# Output of a DFT surrogate for possibly hypothetical materials (not calculations)

[ML-r2SCAN] Ta3V in Pmm2: mean interband ε2 from 800 to 2500 nm = 51
[ML-r2SCAN] Sr15Ca4Mg in P4/mmm: highest plasma frequency = 2.4 eV
[ML-r2SCAN] Ag2InSrTi in Imm2: colour CIELAB (L*) = 79
[ML-r2SCAN] Bi2O10Sr5 in Cc: electron polaron mass = 1.1 m_e
[ML-r2SCAN] Cu4La2Sn3Y in P-4m2: states at Fermi level = 0.41 per eV per atom
[ML-r2SCAN] Ho7In5Lu7Zn5 in P4/mmm: highest plasma frequency = 2.3 eV
[ML-r2SCAN with spin–orbit coupling] Ag3Br4K in I-42m: valence spin splitting = 0.1 meV
[ML-r2SCAN] MgP4Si2Zn in I-4: largest longitudinal e = 0.1 C/m²